Output of a DFT surrogate (not simulated directly).

ML-RPBE predicts that the (010) facet of orthorhombic Mn3InGa3Fe8Co9 (Cmmm) has a carbon adsorption energy calculated with the RPBE functional of 1.67 eV.
ML-RPBE predicts that the (100) facet of tetragonal Pt5Zn4Al (P4/mmm) has a carbon adsorption energy calculated with the RPBE functional of 3.29 eV.
an ML model of the study of adsorption in HSE06 (starting from r²SCAN's structures) predicts that the (100) facet of orthorhombic HgUO4 (Pbcm) has an energy of adsorption of CO from the Heyd–Scuseria–Ernzerhof (HSE06) functional of -0.07 eV.
ML-RPBE predicts that the (100) facet of monoclinic BaSc2F8 (C2) has a hydrogen adsorption energy calculated with the RPBE functional of 1.45 eV.
ML-RPBE predicts that the (001) facet of monoclinic V3Te4Se2 (C2/m) has a hydrogen adsorption energy calculated with the RPBE functional of 0.37 eV.
ML-RPBE predicts that the (10-12) surface of MgNi2Ge (P63/mmc) has an oxygen adsorption energy calculated with the RPBE functional of -0.42 eV.
ML-RPBE gives the (130) facet of orthorhombic Mg3NbAl4Ni6Mo2 (Cmmm) a hydrogen adsorption energy calculated with the RPBE functional of -0.74 eV.
ML-RPBE predicts that the (113) facet of orthorhombic HfVInC (Amm2) has an E_ads of OH (RPBE) of -1.66 eV.
ML-DFT (r2SCAN) gives the (001) surface of Y9MgGa3Sn3N7 (I-4m2) an E_ad of Cl using r²SCAN of -1.60 eV.
ML-DFT (r2SCAN) gives the (0001) facet of hexagonal Ti3Os (P63/mmc) a ΔE_NH3* (r2SCAN) of -1.26 eV.
ML-DFT (r2SCAN) gives the (110) surface of V5As4 (I4/m) an E_ad of H using r²SCAN of 0.20 eV.
ML-DFT (r2SCAN) gives the (001) facet of tetragonal Mn3FeCo8Sn4C2 (I4/mmm) a ΔE_OH* (r2SCAN) of -0.17 eV.
an ML model of the study of adsorption in HSE06 (starting from r²SCAN's structures) predicts that the (10-14) facet of rhombohedral GaIn(BO3)2 (R-3) has a HSE06 adsorption energy of H of 0.21 eV.
ML-RPBE gives the (010) facet of orthorhombic YMn4Si2 (Cmmm) an E_ads of OH (RPBE) of -1.57 eV.
an ML model of the study of adsorption in HSE06+D4 (starting from r²SCAN's structures) predicts that the (20-21) facet of hexagonal Mo2NiP3 (P63/mmc) has an adsorption energy of chlorine from HSE06 with the D4 dispersion correction of -1.61 eV.
an ML model of the study of adsorption in HSE06+D4 (starting from r²SCAN's structures) predicts that the (210) facet of cubic La2Al5HgAu6 (Fm-3m) has an adsorption energy of hydrogen from HSE06 with the D4 dispersion correction of -0.52 eV.